Predictions of a model fitted to DFT for materials that may not exist (not simulated directly)

Q: What does ML-r²SCAN give for Mg2SnO3 (space group Pa-3)?
A: The me* is 0.68 m_e.

Task: estimate the ML-r2SCAN with HSE06 band edges result for a boron atom occupying an antimony lattice site in TaRuSb (space group F-43m) (growth conditions most conducive to defect formation) (remark: further charges may be stable).
Answer: energy of defect formation with the Fermi level at the gap centre 4.69 eV